Provenance: each value below was estimated by a machine-learned model emulating the named method, and none was calculated or measured. Some random noise has been added.

In the case of an added Zn atom on top of the layer with the O-on-S substitution as its nearest neighbour in 1L-MoS₂ (remark: all defects neutral), the defect-pair binding energy from ML-predicted HSE06 is about 0.9 eV.
In the case of Pt on B's site next to interstitial C in BN (F-43m), the pairing energy (neutral pair from neutral constituents, > 0 is attractive) from ML-predicted HSE06 is about 1.66 eV.
For a system consisting of the Bi(0001)/Al-terminated V₂AlC(0001) boundary decorated with N at 12.2 atoms per nm² (remark: this method has passed no lab check, and failed one on pairs that react), the ML-predicted r²SCAN+rVV10 separation energy per unit area (after relaxation, impurity kept on the side that minimizes the energy) is 0.2 J/m2.
Turning to a lattice vacancy adjacent to a substitutional Fe impurity in Si, the ML-predicted HSE06 binding energy (positive if they attract) (between neutral defects) amounts to 2.46 eV.
Turning to a defect pair of H at the O position and interstitial Mo in tetragonal SnO, the ML-predicted HSE06 binding energy (positive = bound) for neutral pair from neutral constituents amounts to 1.1 eV.
The dopant segregation energy (best interface site relative to the semiconductor interior, negative if the interface is preferred) for the Sr (fcc)/Ge(111) heterointerface hosting Sc at an interstitial site (remark: an idealized interface), according to ML-predicted r²SCAN, is about -1.58 eV.
The ML-predicted HSE06 result for the pair binding energy (positive if bound) for neutral defects of Be on Si's site next to interstitial Fe in zinc-blende SiGe (F-43m, an ordered alloy) is 1.8 eV.
When the Bi(0001)/RuB₂(110) interface with 2.57 ML of H (remark: not checked against measurements) is treated with ML-predicted r²SCAN, the film-substrate work of separation (including relaxation, with the impurity remaining on the surface where it is more stable) is 0.3 J/m2.
The Eb (neutral defects, energy released on pairing) that ML-predicted HSE06 assigns to Zr on Si's site next to interstitial C in beta-Si3N4 (P63/m) is 1.1 eV.
For an interstitial W atom held at the vacancy-centred Ga2V cluster in silicon (Si) (remark: all defects neutral), the ML-predicted HSE06 interstitial trapping energy is 2.6 eV.
What does ML-predicted r²SCAN give for the interface segregation energy (referenced to the dopant inside the semiconductor, negative if the best interface site attracts it) of the Li_i defect at an interface site in the amorphous Al₀.₆Nd₀.₄O₁.₅/Si(100) stack (remark: an idealized interface; a learned potential made the glass)? -1.7 eV.
For a single Nb interstitial at the interface of amorphous SrO on SiGe(100) (remark: an idealized interface; a learned potential made the glass), ML-predicted r²SCAN gives the segregation energy (dopant energy at the best interface site minus that inside the semiconductor) as -1.87 eV.
We consider the C-S pair (C_Si–S_i) in zinc-blende Si0.5Ge0.5 (ordered arrangement of the alloy atoms), for which the ML-predicted HSE06 binding energy E_b (neutral pair from neutral constituents, energy released on pairing) is 1.1 eV.
In the case of Ni at an interstitial site where YCu₅ meets Si(110) (remark: an idealized interface), the interface segregation energy (lowest-energy interface site minus semiconductor bulk site) from ML-predicted r²SCAN is -1.6 eV.
[ML-predicted HSE06] The binding energy (positive if they attract) (between neutral defects) for interstitial Nb next to interstitial W in zinc-blende SiGe (F-43m, an ordered alloy) is 0.7 eV.
In ML-predicted r²SCAN+rVV10, the relaxed work of separation (impurity left on the energetically preferred surface) associated with an overlayer of Rh(111) on LiGaO₂(010) with 10.0 C atoms per square nanometre at the buried interface (remark: this method failed a lab check: a work of adhesion's change between two substrates) is 1.9 J/m2.
In the ML-predicted r²SCAN description of substitutional Te on the Si site at the junction of Ti₂AlN and Si(110) (remark: an idealized interface), the dopant segregation energy (positive if the dopant prefers the semiconductor interior to every interface site) is -1.85 eV.
